* triclinic Si₂B₁₁As (P1, no. 1): ML-HSE high-frequency dielectric constant ε∞ 7.88
* amorphous aluminum silicon boron phosphorus oxide (Al₀.₄₆Si₀.₂₁B₀.₂P₀.₁₃O₁.₇₃₅): ML-r²SCAN (remark: a learned potential made the glass) low-frequency dielectric constant 5.15